Estimates, from a fitted model

# ML-estimated specific electrical resistance [μΩ cm]; ML-estimated θ_D [K]; ML-estimated thermal conductivity [W m⁻¹ K⁻¹]; ML-estimated volume per atom [Å³ per atom]; ML-estimated highest phonon frequency [cm-1]
ScV6Ge6: 117 540 5.3 14.79 365
Ti11Ge8: 133 450 5.3 16.08 378
PtW5: 56 330 16.7 15.59 265
Mn3.89Ge0.11: 165 420 5.3 12.30 312
Mo0.51Ta0.49: 7.0 320 116 16.63 225
ordered Zn0.875Mg0.125: 13.1 340 57 15.66 268
Sm(Sb3Ru)4: 349 260 2.30 23.3 238
Mg4Ga1.4In0.6N: 40.9 430 19.7 17.03 447
PrB2Au2C: 98 300 11.4 14.13 1081
Al2Rh: 19.8 470 43.8 14.73 383
Zn3Bi2: 414 160 1.81 25.7 181
AsPdW: 220 260 5.7 15.22 266
Sr7GaBPt6: 71 200 0.97 24.9 402
Nb1.92Ti0.08H [C222]: 30.3 360 28.9 12.75 1061
SrSi2Pt: 43.2 320 20.0 19.74 392
Rh6NiTe2: 70 280 12.6 15.19 255
Ba3Eu2Fe3Ni7As10: 110 250 8.3 19.39 270
Na5B2N: 39.2 330 17.4 21.8 782
Ca5B4W15 [P63/mmc]: 56 310 18.6 16.55 522
Er(PtGe)2: 58 190 14.7 17.95 252
Na1.1Al0.98Si0.9Ga0.014 [P4/nmm]: 1431 370 3.33 21.9 410
Tm6RhSb2: 137 210 3.70 25.6 178
Rh2AlB2: 53 490 21.9 10.68 729
Ca2Al3Ir: 54 350 16.4 20.2 357
Ce4Mn25N12: 213 450 6.0 11.86 606
CeFeB4: 70 650 16.9 10.12 914
RbLaAs4Fe4: 310 280 2.29 20.0 291
Pr26Fe8Pt9: 313 160 0.92 26.0 180
Mn1.5Fe1.5Si0.08Sb0.92: 274 300 5.5 14.57 284
Sc3Cu5: 17.6 340 44.9 15.64 247
EuNiIn: 46.6 210 17.4 22.2 194
Fe2CuS4: 695 340 3.92 16.37 384